{"compound": "Sr2Cu2TeSCl2", "space_group": "P4mm", "method": "ML-r2SCAN", "ratio of bulk to shear moduli (K/G)": 2.18}
{"compound": "Sc4Mg", "space_group": "I4/m", "method": "ML-r2SCAN", "ratio of bulk to shear moduli (K/G)": 1.88}
{"compound": "MgZnRuIn", "space_group": "F-43m", "method": "ML-r2SCAN", "ratio of bulk to shear moduli (K/G)": 2.73}
{"compound": "Rb4C3I", "space_group": "Cmmm", "method": "ML-r2SCAN", "ratio of bulk to shear moduli (K/G)": 2.22}
{"compound": "K6TlTe2ICl4", "space_group": "P2", "method": "ML-r2SCAN+rVV10", "ratio of bulk to shear moduli (K/G)": 2.06}
{"compound": "Dy2Mn(SO4)2(GeO3)2", "space_group": "P-1", "method": "ML-r2SCAN+U", "ratio of bulk to shear moduli (K/G)": 2.09}
{"compound": "ScPt2Al2", "space_group": "P-3m1", "method": "ML-r2SCAN", "ratio of bulk to shear moduli (K/G)": 2.16}
{"compound": "LaMg2BSn", "space_group": "Pm", "method": "ML-r2SCAN", "ratio of bulk to shear moduli (K/G)": 1.50}
{"compound": "Ti8Se3", "space_group": "C2/m", "method": "ML-r2SCAN", "ratio of bulk to shear moduli (K/G)": 1.82}
{"compound": "NaSeN2H", "space_group": "Pbcm", "method": "ML-r2SCAN", "ratio of bulk to shear moduli (K/G)": 1.81}
{"compound": "MoCrIrO6", "space_group": "P42nm", "method": "ML-r2SCAN+U", "ratio of bulk to shear moduli (K/G)": 2.33}
{"compound": "CoBiF6", "space_group": "C2", "method": "ML-r2SCAN+U", "ratio of bulk to shear moduli (K/G)": 1.52}